Sr4OF6 (space group P4_2/nmc), (201)-oriented surface by ML-DFT (r2SCAN) -> ionization potential (IP) 5.06 eV
junction between In0.25Al0.75Sb and In0.875Al0.125As, coherently strained to (110)-oriented Zn0.5Mg0.5Te by ML-HSE06 + spin-orbit coupling (remark: this method failed a lab check) -> VBO (first layer relative to the second layer) 0.31 eV